Estimates, from a fitted model

Columns: ML-estimated volume per atom [Å³]; ML-estimated bulk modulus [gigapascals]; ML-estimated Debye temperature θ_D [kelvin]; ML-estimated enthalpy of formation ΔH_f [eV per atom]
HoB2Ir3, 13.2 270 389 -0.66
Cs2NaTeCl6 (No. 225), 31 18.0 170 -1.64
S25H28BrN2 (P-1), 15.0 11.2 231 -0.18
Fe6Cl3S7F, 18.7 43.4 297 -0.78
GdB, 17.7 78 329 -0.47
Ho2WS2O13, 13.5 61 339 -2.42
VH11SC3O3, 9.3 16.5 340 -0.59
Pb3RuO8, 13.1 138 301 -1.02
SrMgPt6, 16.7 172 252 -0.57
CdCuPHO5, 11.0 83 401 -1.74
K5CrP2O8F2, 15.1 50 384 -2.62
CrGaC16N2ClO3, 16.8 25.9 310 -0.07
Sc2NaAgSe4 (No. 63), 22 57 240 -1.48
CsTbCdO3, 17.7 79 271 -2.42
ScPt4, 15.7 225 286 -0.80
CeZn4Sb12, 27 51 221 -0.25